ML estimates for real and hypothetical materials

Ce1 Co2 Sb4 (I4/mmm), (110) facet / ML-RPBE / DFT-RPBE adsorption energy E_ads of S -1.14 eV
GaP(001)/VCoSi interface / ML-r²SCAN with HSE06 band edges (remark: this method failed a lab check) / Ec − EF at the interface 1.23 eV
Fr2 Li2 Se2 Sn1 (P3c1) / ML-r²SCAN+rVV10 / me* 0.40 m0
Cr1 O9 Sb2 Sr3 (P-3m1) / ML-r²SCAN+U / formation energy from the elements -2.47 eV per atom
Ba2 O5 Sc2 (C2/c), (12-1) facet / ML-r2SCAN meta-GGA / surface energy 0.86 J m-2
Zn0.125Cd0.875S0.125Se0.875/InP interface, strained to InAs (110) / ML-HSE06 + SOC (remark: this method failed a lab check) / conduction band offset ΔEc (positive if lower in Zn0.125Cd0.875S0.125Se0.875) -0.01 eV
Bi1 In1 S3 (R3m), temp. 300 K / ML-r²SCAN+rVV10 / κ_lat without phonon-isotope scattering 1.82 W/(m K)
InAs/In0.25Al0.5Ga0.25Sb interface, strained to InAs0.6875P0.3125 (001) / ML-HSE06 + SOC (remark: this method failed a lab check) / conduction band offset ΔEc (positive if lower in InAs) 1.26 eV